Estimated by a model fitted to DFT

[ML-HSE06] wurtzite ZnO, H_i defect immediately neighbouring the Mn interstitial: defect-pair binding energy for H_i(+1) + Mn_i(+2) → H_i–Mn_i(+3) = -0.74 eV
[ML-HSE06] monoclinic ZrO2, nearest-neighbour pair of a single Cr interstitial and a single Sb atom replacing Zr: complex binding energy, Sb_Zr(+1) + Cr_i(+1) → Sb_Zr–Cr_i(+2) = 0.02 eV
[ML-estimated HSE06] wurtzite BeO in P63mc, Be_i-N_i complex: binding energy (positive if they attract) (Be_i(0) + N_i(-3) → Be_i–N_i(-3)) = 1.69 eV
[surrogate HSE06] β-silicon nitride, complex of vanadium at an interstitial site and a Cd-on-Si substitution: binding energy for neutral pair from neutral constituents (energy released on pairing) = 6.68 eV
[ML-estimated HSE06] 4H-SiC, P at a site normally held by C next to one Ni atom in an interstitial position: equilibrium binding energy at the valence band's top = -0.57 eV
[ML-HSE06] hafnon, HfSiO4, single Cu atom replacing Si with Ti substituting for Hf as its nearest neighbour: energy gain upon Cu_Si(0) + Ti_Hf(0) → Cu_Si–Ti_Hf(0) = 0.5 eV
[ML-HSE06] zinc-blende ZnTe, complex of a vacancy on the tellurium site and a fluorine atom at an interstitial site: complex binding energy, v_Te(+2) + F_i(-1) → v_Te–F_i(+1) = 1.38 eV
[ML-HSE06] Hf0.5Zr0.5O2 in hafnia's polar orthorhombic form, with Hf and Zr in alternate (001) planes, extra, interstitial Co atom beside a Ge_Zr substitution: binding energy with pair and constituents neutral = 0.72 eV